Estimated by a model fitted to DFT

When tetragonal TiAl(001) grown on chalcopyrite AgAlTe2(103) is calculated with surrogate r2SCAN+rVV10 (remark: this method failed a lab check: work of separation), the work of separation is 2.74 J/m². We ran surrogate r2SCAN+rVV10 on orthorhombic NdBO3(101) grown on tetragonal AgTaF6(001) and found that its work of separation is 1.02 J/m². We ran surrogate r2SCAN+rVV10 on the Ce(111)–LiTaO3(11−20) (lithium niobate type) interface (remark: this method failed a lab check: a work of adhesion's change between two substrates) and found that its work of separation is 1.98 J/m². When orthorhombic Sr2PdO3(001) grown on cubic RuSi(110) is calculated with surrogate r2SCAN+rVV10, the work of separation is 0.96 J/m².